Surrogate-model predictions for possibly hypothetical materials (not first-principles results)

At the ML-r2SCAN level, amorphous Al66Hf25Ti9 oxide (remark: a learned potential made the glass) shows a static dielectric constant of 12.6.
At the ML-r2SCAN level, a-Al16.6Hf14.3Mg7.7O61.3 (remark: a learned potential made the glass) shows a static dielectric constant of 13.1.
At the ML-r2SCAN level, a-W32Al1.3O4N62.7 (remark: a learned potential made the glass) shows a static dielectric constant of 18.9.
According to ML-r2SCAN, a-Sn27Bi7.6O65.4 (remark: a learned potential made the glass) has a static dielectric constant of 16.9.
At the ML-r2SCAN level, a-Si26.1Ti7.3Ca5O41.3N20.3 (remark: a learned potential made the glass) shows a static dielectric constant of 9.4.
According to ML-r2SCAN, amorphous Ta57Al26Ti11Bi6 oxide (remark: a learned potential made the glass) has a static dielectric constant of 16.2.
According to ML-r2SCAN, a-B23.2Nb12O64.8 (remark: a learned potential made the glass) has a static dielectric constant of 8.9.
At the ML-r2SCAN level, amorphous As18Ge13S69 (remark: a learned potential made the glass) shows a static dielectric constant of 6.63.